| Crystal | Symmetry | Case | Method | Remark | Result |
|---|---|---|---|---|---|
| Mn(SeS$_{3}$)$_{2}$ | P2$_{1}$/c, #14 | (010) surface plane, from the bulk band edges | ML-HSE | - | E$_{vac}$ − E$_{VBM}$ 6.45 eV |
| C$_{22}$H$_{18}$N$_{4}$O$_{2}$ | P2/m, #10 | - | ML-r²SCAN | - | electronic dielectric permittivity ε$_{el}$ (r2SCAN meta-GGA) 3.18 |
| I-42m Cu2CdSnS4(103) on I-42d CuInSe2(101) | - | - | ML-r2SCAN+rVV10 with HSE06 band edges | - | VBO (Cu$_{2}$CdSnS$_{4}$ − CuInSe$_{2}$) -0.07 eV |
| amorphous Y79P11Al10 oxide | - | - | ML-r2SCAN with HSE06's shift | a learned potential made the glass; this method failed a lab check | predicted Tauc gap 5.54 eV |